Neural-network predictions

Calculations on C2/m Zn2V2O7(110) on Pnma PbCl2(101), fit 3 with ML-r2SCAN+rVV10 with HSE06 band edges yield a valence-band offset (Zn<sub>2</sub>V<sub>2</sub>O<sub>7</sub> minus PbCl<sub>2</sub>) of -0.58 eV. Calculations on P42/mnm MgH2(110) on F-43m InP(110) with ML-r2SCAN+rVV10 with HSE06 band edges yield a valence-band offset (MgH<sub>2</sub> minus InP) of -2.19 eV. With ML-r2SCAN+rVV10 with HSE06 band edges, we obtain for a P-3m1 BaMg<sub>2</sub>Bi<sub>2</sub>(0001)/F-43m CdTe(110) stack a valence-band offset (BaMg<sub>2</sub>Bi<sub>2</sub> minus CdTe) of 0.97 eV. With ML-r2SCAN+rVV10 with HSE06 band edges, we obtain for Fd-3m Mg2GeO4(110) on Pmc21 AlInN2(100) [wurtzite (11-20)] a valence-band offset (Mg<sub>2</sub>GeO<sub>4</sub> minus AlInN<sub>2</sub>) of -2.04 eV.